ML-r²SCAN gives Ag2 Ca1 Cu1 Ga1 Mo1 (space group Pca2₁, #29) a mean imaginary dielectric constant ε₂ due to interband transitions at wavelengths of 800 to 2500 nm of 38.0. ML-r²SCAN gives Co2 Mn1 Pd1 Ti3 Zn1 (space group I4/mmm, #139) a vm of 3.56 km/s. ML-r²SCAN predicts that Ni8 S1 Sb8 Sc7 (space group Imm2, #44) has a total solar absorptance of an opaque surface of 54.6 %. ML-r²SCAN+rVV10 shifted to the HSE06 gap gives Ag1 Ba1 Se1 Te2 Y1 (space group Cmcm, #63) a theoretical maximum power conversion efficiency of a 0.5 μm thick solar cell from direct absorption of 14.0 %. ML-r²SCAN gives Al1 Si1 Zr4 (space group P4/mcc, #124) an elastic stiffness C66 of 69.7 GPa. ML-r²SCAN predicts that Al4 Cu1 Mg2 Zn1 (space group Amm2, #38) has a cohesive energy with SOC of 2.98 eV per atom. ML-r²SCAN predicts that Lu2 V3 W2 (space group R-3m, #166) has a lateral contraction ratio ν of 0.317. ML-r²SCAN gives Cr2 Ir3 Mg1 (space group P4/mmm, #123) a formation energy with SOC of -0.29 eV per atom.